{"compound": "Cu6 Ga15 La8 Tb3", "space_group": "P-4m2, #115", "method": "ML-DFT-r2SCAN", "incompressibility [GPa]": 70}
{"compound": "Be3 Ga3 N5", "space_group": "P-1, #2", "method": "ML-DFT-r2SCAN", "incompressibility [GPa]": 190}